Estimates, from a fitted model

For each compound: ML-estimated thermal conductivity [W/(m K)]; ML-estimated characteristic Debye temperature [kelvin]; ML-estimated linear thermal expansion coefficient [10⁻⁶/K]; ML-estimated formation enthalpy [eV/atom]; ML-estimated melting point [kelvin]
EuTl6Pd2H2Br11: 0.330, 110, 27, -0.91, 622
SeCrHO5: 3.80, 450, 13, -1.38, 1111
Gd0.98Sc0.02VO4: 8.0, 400, 4.8, -3.16, 1985
RbCrSe2: 1.82, 250, 15, -1.01, 1330
TcMgSb: 9.3, 320, 12, -0.26, 1544
Rb3FeHI3O14: 1.31, 240, 26, -0.98, 811
Fe2AgNO6: 2.62, 340, 12, -1.01, 955
LiCaBi: 2.63, 230, 20, -0.89, 1317
H3AlN2 (Ia-3): 6.2, 570, 15, -0.63, 724
TiSbRh (F-43m): 14.4, 330, 9, -0.88, 1797
La1.2Nd0.8O3: 2.11, 360, 12, -3.75, 2423
KIn5O8: 6.3, 390, 10, -1.91, 1910
Tl2Te0.24Se2.76: 0.349, 130, 22, -0.24, 648
Ba3Nb2S7: 0.77, 250, 14, -1.83, 1612
Sr0.7Sn0.3S: 1.10, 270, 15, -1.82, 1499
Ho3VS7: 0.97, 300, 12, -1.87, 1684